Throughout this document, values are a machine-learned model's estimates of what the named functional would produce, not calculations or measurements. Some random noise has been added.

In the ML-r2SCAN+rVV10 description of Cu(111) bonded to B-ended TaB2(0001) (aluminium diboride structure) with an amount of Cr equivalent to 0.62 ML in between (remark: this method has passed no lab check, and failed one on pairs that react), the relaxed separation work (lower of the values for leaving the impurity on the film or on the substrate) is about 3.5 J/m2.
ML-r2SCAN energy of segregation (dopant at the optimal interface site minus dopant in the semiconductor) for the Te-on-Si substitution sitting between the amorphous Zr0.6Tm0.4O1.54N0.17 film and the Si(001) surface (remark: an idealized interface; a learned potential made the glass): about -1.6 eV.
Evaluating the relaxed work of separation (impurity left on the energetically preferred surface) for an interface holding 13.9 atoms of N per square nanometre between W(110) and B-type pentoxide-type Nb2O5(111) (remark: not checked against measurements) with ML-r2SCAN gives 0.08 J/m2.
The short answer is that the ML-HSE06 pair binding energy for an extra Zn atom between lattice sites paired with one Cr atom in an interstitial position at nearest-neighbour distance in GeO2 (P3121) (remark: all defects neutral) is about 1.01 eV.
When germanium containing Mn at an interstitial site attached to a vacancy whose nearest neighbours include two Ga (remark: all defects neutral) is treated with ML-HSE06, the interstitial-to-cluster binding energy is 3.12 eV.
At the ML-HSE06 level, the binding energy (separated minus paired, all defects neutral) for a defect pair in θ-Al2O3 with Cr at an interstitial site next to one S atom in place of a host O atom is -0.03 eV.
In the ML-HSE06 description of the nearest-neighbour configuration of Co substituting for Si and one vanadium atom in place of a host Si atom in Si (Fd-3m), the binding energy (drop in energy from two distant neutral defects to one neutral pair) is about 2.74 eV.
Evaluating the segregation energy per atom (most stable interface position minus a position inside the semiconductor) for one Au atom in an interstitial position at the La2Ni3 (relaxed from COD 1540869)/Si(110) interface (remark: an idealized interface) with ML-r2SCAN gives -3.9 eV.
Note on interstitial Cr and a single Mn interstitial on neighbouring sites in SiGe, ordered as zinc blende (the real alloy is random): defect binding energy (pair and separate parts all uncharged, positive means bound) with ML-HSE06 is 1.53 eV.
Method: ML-HSE06; property: interstitial-to-cluster binding energy; structure: a single H interstitial attached to a vacancy whose nearest neighbours include three Bi in Ge (remark: all defects neutral); value: about 2.04 eV.
The complex binding energy (sum of the two neutral formation energies minus that of the neutral pair) for one Ta atom in an interstitial position immediately neighbouring an extra Ni atom between lattice sites in germanium, according to ML-HSE06, is about 1.29 eV.
The ML-r2SCAN+rVV10 work of separation for Sn(100) on orthorhombic perovskite-type LaGaO3(120) with 2.7e14 atoms/cm² of Al between them (remark: this method failed a lab check: a work of adhesion's change between two substrates) is 0.6 J/m².
Turning to Rh(111) on Pt-ended delafossite-type PtCoO2(0001) with a sheet density of 8.3e14 N atoms per cm² trapped beneath the film (remark: this method has passed no lab check, and failed one on pairs that react), the ML-r2SCAN+rVV10 relaxed interfacial work of separation amounts to 3.9 J/m2.
The value we adopt for the ML-HSE06 neutral-pair binding energy (positive when the pair is more stable than its separate neutral parts) of the 1NN complex of an interstitial N atom with the Zr interstitial in silicon is about 2.06 eV.
The table lists the ML-r2SCAN work of adhesion (energy per area to part the interface into relaxed surfaces, leaving the impurity where the energy is lower) for an overlayer of Pd(001) on ZrO2(101) (tetragonal zirconia structure) with B impurities at 1.3e15 cm⁻² at the buried interface (remark: not checked against measurements) as 1.07 J/m².
For germanium containing the Zr_i defect attached to the dopant-decorated vacancy Sn2V (remark: all defects neutral), ML-HSE06 gives the incremental interstitial binding energy as about 2.65 eV.
